Surrogate-model predictions

bcc Mo(110)/trigonal BeF2(10-11) junction / surrogate r2SCAN+rVV10 (remark: this method failed a lab check: work of separation) / work of separation (WoS): 0.8 J/m2
hexagonal NbN(10-11)/tetragonal TiH2(101) junction / surrogate r2SCAN+rVV10 / work of separation (WoS): 3.1 J/m2
bcc V(110)/bcc Cs(110) junction / surrogate r2SCAN+rVV10 / work of separation (WoS): 0.84 J/m2
β′-NbRu(111)/bcc Li(110) junction / surrogate r2SCAN+rVV10 / work of separation (WoS): 2.75 J/m2
cubic TaIr3(100)/orthorhombic CaZrO3(010) junction / surrogate r2SCAN+rVV10 (remark: this method failed a lab check: work of separation) / work of separation (WoS): 3.08 J/m2
monoclinic TaSb2(20-1)/Heusler Co2MnGe(100) junction / surrogate r2SCAN+rVV10 / work of separation (WoS): 2.87 J/m2
C15 LuIr2(111)/trigonal Ti6O(0001) junction / surrogate r2SCAN+rVV10 / work of separation (WoS): 6.21 J/m2
Na(110) in contact with W2C(101) (ζ-Fe2N structure) / surrogate r2SCAN+rVV10 (remark: this method has passed no lab check, and failed one on pairs that react) / interfacial cleavage energy: 1.42 J/m2
P6/mmm TiB2(0001) on Im-3m Cs(110) / surrogate r2SCAN+rVV10 / work of separation (WoS): 1.35 J/m2
cubic YPd3(110)/cubic AlAs(110) junction / surrogate r2SCAN+rVV10 (remark: this method failed a lab check: work of separation) / work of separation (WoS): 2.36 J/m2
hexagonal TaSi2(10-10)/hexagonal BaAgSb(10-10) junction / surrogate r2SCAN+rVV10 (remark: this method failed a lab check: work of separation) / work of separation (WoS): 1.54 J/m2
Pnma CaTiO3(100) on F-43m GaSb(110) / surrogate r2SCAN+rVV10 / work of separation (WoS): 0.42 J/m2
hexagonal Hf2S(0001)/rhombohedral MoB2(10-14) junction / surrogate r2SCAN+rVV10 / work of separation (WoS): 4.27 J/m2
cubic HfN(100)/trigonal BaMg2As2(0001) junction / surrogate r2SCAN+rVV10 (remark: this method failed a lab check: work of separation) / work of separation (WoS): 0.97 J/m2
β-W(110)/rhombohedral Ni3Se2(01-12) junction / surrogate r2SCAN+rVV10 / work of separation (WoS): 3.68 J/m2
Cmc21 Bi2GeO5(100) on I-4 ZnGa2Se4(100) / surrogate r2SCAN+rVV10 / work of separation (WoS): 0.42 J/m2
cubic SrTiO3(100)/hexagonal Li3As(10-11) junction / surrogate r2SCAN+rVV10 / work of separation (WoS): 1.51 J/m2
tetragonal Ni2B(101)/rhombohedral Ni3Se2(11-20) junction / surrogate r2SCAN+rVV10 / work of separation (WoS): 3.62 J/m2
413 MAX phase AlTi4N3(0001)/L12 NbRh3(111) junction / surrogate r2SCAN+rVV10 / work of separation (WoS): 5.44 J/m2
I4/mmm NbGa3(112) on P63mc ZnO(10-10) / surrogate r2SCAN+rVV10 (remark: this method failed a lab check: work of separation) / work of separation (WoS): 1.57 J/m2
cubic Si(100)/orthorhombic Sb2S3(101) junction / surrogate r2SCAN+rVV10 / work of separation (WoS): 1.62 J/m2
CsCl-type TbZn(100)/rhombohedral AlF3(01-12) junction / surrogate r2SCAN+rVV10 (remark: this method failed a lab check: work of separation) / work of separation (WoS): 1.56 J/m2
I4/mcm Mo5Si3(101) on C2/m TaSb2(10-1) / surrogate r2SCAN+rVV10 / work of separation (WoS): 2.38 J/m2
tetragonal Ir3Si(001)/pyrochlore Bi2Ru2O7(100) junction / surrogate r2SCAN+rVV10 / work of separation (WoS): 2.23 J/m2